A fitted model's guesses for known or invented materials (not first-principles results).

formula & symmetry & system & method & remark & result \\
\hline
YRh6Si4 & P-6m2, No. 187 & - & ML-DFT (r2SCAN) & - & estimated band gap with SOC 0.01 eV \\
Ca2Ni6InB & R-3m & - & ML-DFT (r2SCAN) & - & imaginary part of the interband dielectric function at 1.25 eV 30.7 \\
interface of In0.0625Al0.75Ga0.1875Sb with Hg0.0625Zn0.9375Se0.125Te0.875 grown on GaSb(110) & - & - & ML-HSE06 + spin-orbit coupling & - & estimated band gap Eg of Hg0.0625Zn0.9375Se0.125Te0.875 1.63 eV \\
Cd2(OF)3Br & C2/m, No. 12 & - & ML-r2SCAN+U & - & phonon free energy Fph(200 K) 23.9 meV per atom \\
Ca3Cu2Mg & P-3m1, No. 164 & - & ML-DFT (r2SCAN) & - & ħω of the lowest plasmon 10.2 eV \\
Pd2SbBa & P63/mmc, No. 194 & - & ML-DFT (r2SCAN) & - & reflectance at 450 nm 33.9 % \\
ZrIn4Au4 & I4/mmm, No. 139 & - & ML-DFT (r2SCAN) & - & DOS at the Fermi level 0.393 per eV per atom \\
Cu2MgO4 & C2/c, No. 15 & at 300 kelvin & ML-DFT (r2SCAN) & - & four-phonon share of heat-carrying phonon scattering in per cent 7.2 \\
Ba2Nb2Se2S13 & P-4, No. 81 & - & ML-r2SCAN shifted to the HSE06 gap & - & index of refraction at 589 nm 2.82 \\
Cu2ZnGeS4(001) [I-42m] covered by In(110) [I4/mmm] & - & - & ML-r2SCAN+rVV10 & - & smallest cross-interface atomic separation 2.63 Å \\
K4AgBr5 & I4 & - & ML-r2SCAN+rVV10 shifted to the HSE06 gap & - & threshold energy for direct absorption of 10 per micrometer 5.59 eV \\
WNiGe & P4/nmm, No. 129 & - & ML-DFT (r2SCAN) & - & average volume per atom 13.4 Å³/atom \\
K2HgGe4Se4S6 & I-42m, No. 121 & - & ML-r2SCAN+rVV10 & - & ΔE to next CB 0.28 eV \\
C18H12F3NS3 & P-1, No. 2 & - & ML-r2SCAN + spin-orbit coupling & - & spin-splitting coefficient α for conduction electrons 0.0000 eV Å \\
Ti3Rh4Zn & R-3m, No. 166 & - & ML-DFT (r2SCAN) & - & ρλ along the worst axis 13.5 ×10⁻¹⁶ Ω m² \\
P21/m ZrTe3(001) on R-3 ZnPdF6(01-12) & - & - & ML-r2SCAN+rVV10 with HSE06 band edges & this method failed a lab check & p-type Schottky barrier 3.30 eV \\